Neural-network predictions

We ran ML-r²SCAN+rVV10 on YAs₂Ag₂O₄Se₂ in I4/mmm (remark: without LO-TO splitting) and found that its highest phonon wavenumber at q = 0 (without LO–TO splitting) is 695 cm⁻¹.
When GeFeCr₄S₈ in F4̄3m is calculated with ML-r²SCAN+U (remark: without LO-TO splitting), the highest phonon wavenumber at q = 0 (without LO–TO splitting) is 368 cm⁻¹.
When SrAl₂S₄ in Fddd is calculated with ML-r2SCAN (remark: without LO-TO splitting), the highest phonon wavenumber at q = 0 (without LO–TO splitting) is 520 cm⁻¹.
When Rb₂LiMnF₆ in I4/mmm is calculated with ML-r²SCAN+U (remark: without LO-TO splitting), the highest phonon wavenumber at q = 0 (without LO–TO splitting) is 569 cm⁻¹.
When Mg₂SiNi₂GeO₈ in P1̄ is calculated with ML-PBE0 (remark: without LO-TO splitting), the highest phonon wavenumber at q = 0 (without LO–TO splitting) is 934 cm⁻¹.
We ran ML-r²SCAN+U on CoCr(BO₃)₂ in R3̄ (remark: without LO-TO splitting) and found that its highest phonon wavenumber at q = 0 (without LO–TO splitting) is 1243 cm⁻¹.
When C₂H₇LaO₈S in P1̄ is calculated with ML-r²SCAN+rVV10 (remark: without LO-TO splitting), the highest phonon wavenumber at q = 0 (without LO–TO splitting) is 3637 cm⁻¹.
When Mg₂As₂O₇ in C2/c is calculated with ML-HSE06 (remark: without LO-TO splitting), the highest phonon wavenumber at q = 0 (without LO–TO splitting) is 986 cm⁻¹.
When CaAgAlF6 in P42nm is calculated with ML-r2SCAN (remark: without LO-TO splitting), the highest phonon wavenumber at q = 0 (without LO–TO splitting) is 628 cm⁻¹.
We ran ML-r²SCANh on VTaO₅ in Cc (remark: without LO-TO splitting) and found that its highest phonon wavenumber at q = 0 (without LO–TO splitting) is 1054 cm⁻¹.
When SrSc in Pm3̄m is calculated with ML-r2SCAN (remark: without LO-TO splitting), the highest phonon wavenumber at q = 0 (without LO–TO splitting) is 161 cm⁻¹.
We ran ML-r²SCAN+U on AgNiFeTiO₅ in Pmn2₁ (remark: without LO-TO splitting) and found that its highest phonon wavenumber at q = 0 (without LO–TO splitting) is 724 cm⁻¹.
When monoclinic perovskite ScBiO₃ is calculated with ML-r2SCAN (remark: without LO-TO splitting), the highest phonon wavenumber at q = 0 (without LO–TO splitting) is 665 cm⁻¹.
When SrAu₆Si in R3̄m is calculated with ML-r2SCAN (remark: without LO-TO splitting), the highest phonon wavenumber at q = 0 (without LO–TO splitting) is 356 cm⁻¹.
When ScGa3O6 in P21/m is calculated with ML-r²SCANh (remark: without LO-TO splitting), the highest phonon wavenumber at q = 0 (without LO–TO splitting) is 760 cm⁻¹.
We ran ML-r²SCANh on MgGa2Te4 in I-4 (remark: without LO-TO splitting) and found that its highest phonon wavenumber at q = 0 (without LO–TO splitting) is 257 cm⁻¹.